{"compound": "PdCu3 on diamond(001)", "method": "ML-r2SCAN with HSE06 band edges", "remark": "this method failed a lab check", "barrier height ΦBn [eV]": 4.42}
{"compound": "diamond(110)–Mg5Ga2 interface", "method": "ML-r2SCAN with HSE06 band edges", "remark": "this method failed a lab check", "barrier height ΦBn [eV]": 4.20}
{"compound": "F-terminated diamond(110)–Mg2La interface", "method": "ML-r2SCAN with HSE06 band edges", "remark": "this method failed a lab check", "barrier height ΦBn [eV]": 0.66}
{"compound": "GaP(001)–ScGe interface", "method": "ML-r2SCAN with HSE06 band edges", "remark": "this method failed a lab check", "barrier height ΦBn [eV]": 0.90}
{"compound": "Si(110)–FeB4 interface, with segregated W", "method": "ML-r2SCAN with HSE06 band edges", "remark": "this method failed a lab check", "barrier height ΦBn [eV]": 0.44}
{"compound": "HfZn2 on 6H-SiC(000-1)", "method": "ML-r2SCAN with HSE06 band edges", "remark": "this method failed a lab check", "barrier height ΦBn [eV]": 1.28}
{"compound": "Si(110)–VB2 interface", "method": "ML-r2SCAN with HSE06 band edges", "remark": "this method failed a lab check", "barrier height ΦBn [eV]": 0.50}
{"compound": "CuTe on Ge(001)", "method": "ML-r2SCAN with HSE06 band edges", "remark": "this method failed a lab check", "barrier height ΦBn [eV]": 0.45}
{"compound": "Ge(110)–MoIr3 interface", "method": "ML-r2SCAN with HSE06 band edges", "remark": "this method failed a lab check", "barrier height ΦBn [eV]": 0.50}
{"compound": "Si(111)–WNi4 interface, with segregated Er", "method": "ML-r2SCAN with HSE06 band edges", "remark": "this method failed a lab check; 4f levels left out", "barrier height ΦBn [eV]": 0.38}
{"compound": "CdSe(0001)–MoRh3 interface", "method": "ML-r2SCAN with HSE06 band edges", "remark": "this method failed a lab check", "barrier height ΦBn [eV]": -0.22}
{"compound": "GaN(0001)–TiRe interface", "method": "ML-r2SCAN with HSE06 band edges", "remark": "this method failed a lab check", "barrier height ΦBn [eV]": 0.30}
{"compound": "TaRh3 on c-BN(001)", "method": "ML-r2SCAN with HSE06 band edges", "remark": "this method failed a lab check", "barrier height ΦBn [eV]": 3.33}
{"compound": "6H-SiC(0001)–YRh5 interface", "method": "ML-r2SCAN with HSE06 band edges", "remark": "this method failed a lab check", "barrier height ΦBn [eV]": 1.12}
{"compound": "Si(001)–AuGa2 interface, with segregated Ga", "method": "ML-r2SCAN with HSE06 band edges", "remark": "this method failed a lab check", "barrier height ΦBn [eV]": 0.66}
{"compound": "Ni3Al on CdS(10-10)", "method": "ML-r2SCAN with HSE06 band edges", "remark": "this method failed a lab check", "barrier height ΦBn [eV]": 0.22}
{"compound": "β-Ga2O3(010)–Rh2Sb interface", "method": "ML-r2SCAN with HSE06 band edges", "remark": "this method failed a lab check", "barrier height ΦBn [eV]": 1.12}
{"compound": "AlSb(110)–Hf5Ga3 interface", "method": "ML-r2SCAN with HSE06 band edges", "remark": "this method failed a lab check", "barrier height ΦBn [eV]": 0.79}
{"compound": "SiGe(110)–Mg2Y interface", "method": "ML-r2SCAN with HSE06 band edges", "remark": "this method failed a lab check", "barrier height ΦBn [eV]": 0.55}
{"compound": "LaZn on β-Ga2O3(100)", "method": "ML-r2SCAN with HSE06 band edges", "remark": "this method failed a lab check", "barrier height ΦBn [eV]": 0.04}
{"compound": "ZrMo2 on Si(001), with segregated Se", "method": "ML-r2SCAN with HSE06 band edges", "remark": "this method failed a lab check", "barrier height ΦBn [eV]": 0.29}
{"compound": "Ir2Si on BAs(001)", "method": "ML-r2SCAN with HSE06 band edges", "remark": "this method failed a lab check", "barrier height ΦBn [eV]": 1.38}
{"compound": "Sc2Pt on β-Ga2O3(001)", "method": "ML-r2SCAN with HSE06 band edges", "remark": "this method failed a lab check", "barrier height ΦBn [eV]": -0.12}
{"compound": "IrO2 on F-terminated diamond(111)", "method": "ML-r2SCAN with HSE06 band edges", "remark": "this method failed a lab check", "barrier height ΦBn [eV]": 2.20}